AgBeGaTe₃ (silver beryllium gallium telluride) (space group P2₁2₁2₁), (100) facet, from the bulk band edges by ML-r2SCAN+rVV10 → ionization potential 5.1 eV
Cu₄V₃O₈ (copper vanadium oxide) (space group R3̄m) by ML-r2SCAN+U (remark: without LO-TO splitting) → highest zone-center phonon frequency 717 cm⁻¹
C₂H₇NaO₄S₂ (space group C2/c), paired S-on-H and H-on-S antisites, charge: 0 by ML-r2SCAN meta-GGA → energy to exchange two nearby atoms 1.9 eV
Cu₂MgSiSe₄ (space group Pmn2₁), lithium dopant on a magnesium site (LiMg) by ML-r2SCAN with HSE06 band edges (remark: further charges may be stable) → transition level above valence band (0/-1) 0.1 eV
Cu₃Au(111)/tetragonal zirconia-structured HfO₂(001) stack by ML-r2SCAN+rVV10 with HSE06 band edges → electron barrier 1.8 eV
Nb-Be-Ga compound Nb₃Be₃Ga₂ (space group Cmcm), (131) facet by ML-r2SCAN meta-GGA → surface energy 2.5 J/m²
AgGeSbS3 (space group P21/c), (111) surface by ML-r2SCAN meta-GGA → ionization potential 5.4 eV
non-crystalline As–Se (49 at.% As and 51 at.% Se) by ML-r2SCAN+rVV10 (remark: a learned potential made the glass) → density 4.5 g/cm³